# Output of a DFT surrogate

With ML-DFT (PBEsol), we obtain for C8MnTi3W4 [#10] a density of states at the Fermi energy of 0.32 per eV per atom.
Calculations on SmHfSn2 [Pmn21] with ML-DFT (PBEsol) yield a ρ of 10 g/cm3.
Calculations on Mn4N25Ti7Y6 [#127] with ML-r2SCAN meta-GGA yield a R(633 nm) of 37 %.
Calculations on Ru2SiZr [#225] with ML-r2SCAN meta-GGA yield a longitudinal speed of sound of 6.5 km/s.
With ML-r2SCAN+U, we obtain for Co5Cs7F21Ru [#107] a maximum integrated spin magnetization within an atomic sphere of 2.7 μB.
With ML-r2SCAN meta-GGA, we obtain for Y8Ga2Bi [Immm] a DOS(EF) (with SOC) of 0.7 per eV per atom.
Calculations on ordered Hg0.5Zn0.5S [#8] with ML-r2SCAN meta-GGA yield an average ħω_LO of 26 meV.
Calculations on Al3CoHo2 [#164] with ML-r2SCAN meta-GGA (remark: 4f moments left out) yield a maximum integrated spin magnetization within an atomic sphere of 1.2 μB.
With ML-r2SCAN meta-GGA, we obtain for Au32Pd7RhSb32 [#139] a magnetization M of 0.00 μB/atom.
With ML-r2SCAN meta-GGA, we obtain for Rh2SmTa9 [#194] a solar absorptivity of the opaque material of 37 %.
With ML-r2SCAN meta-GGA, we obtain for Dy3LuN8S4Sc4Y12 [#99] an energy of the lowest plasmon mode of 14 eV.
With ML-r2SCAN+U and HSE06, we obtain for Co2F6Mg [#162] an integrated intensity of the strongest infrared absorption band of 1021 km/mol.
Calculations on ClH5N4Si2 [#4] with ML-r2SCAN+rVV10 yield a C13 of 13 GPa.
With ML-r2SCAN+rVV10, we obtain for Li(NH3)2NH2 [C2221] an electron density-of-states effective mass of 0.5 m_0.
Calculations on O5Ta2 [#59] with ML-r2SCAN meta-GGA yield a universal elastic anisotropy (AU) of 4.
With ML-r2SCAN+rVV10, we obtain for S2ScTl [#166] an effective hole mass for density of states calculations of 0.4 m_0.
With ML-r2SCAN meta-GGA, we obtain for Ca2Ge4Rh5 [#69] a ρ0λ along the best axis of 8 ×10⁻¹⁶ Ω m².
Calculations on H2HfTe [#160] with ML-r2SCAN meta-GGA yield a valence-band separation Ev1 − Ev2 of 1.08 eV.
With ML-r2SCAN meta-GGA, we obtain for a neutral scandium vacancy defect (v_{Sc}) in Al3Sc [#221] (Sc-rich growth conditions) a formation energy before geometry optimization of 2.9 eV.
With ML-r2SCAN+U, we obtain for B4Ni2O10S [#8] a vibrational contribution to the free energy at 200 K of 105 meV atom⁻¹.
With ML-r2SCAN+rVV10, we obtain for La2ZnSe4 [Fd-3m] (at 300 K) a lattice thermal diffusivity αL of 1.3 mm²/s.
With ML-r2SCAN+U shifted to the HSE06 gap, we obtain for Ba4Mo3O12Y [#71] a direct optical absorption onset E_onset at 10 μm⁻¹ of 1.6 eV.
Calculations on Ba3Ga2S14Se6W6 [#23] with ML-r2SCAN+rVV10 yield a longitudinal speed of sound of 3.4 km/s.
Calculations on O8Ra2Ru3 [#12] with ML-HSE06 hybrid DFT yield a reflectance in the transparent region below the gap of 0.16.